Predictions of a model fitted to DFT for real and hypothetical materials (not calculations):

Compound, Symmetry, Functional, Result
HfCu8Si7, P4/mmm, ML-r²SCAN, total magnetic moment per atom 0.00 Bohr magnetons per atom
In0.75Ga0.25As/Al0.25Ga0.75As0.3125Sb0.6875 on GaSb(001), -, ML-HSE06 + SOC, predicted Eg(first layer) 0.24 eV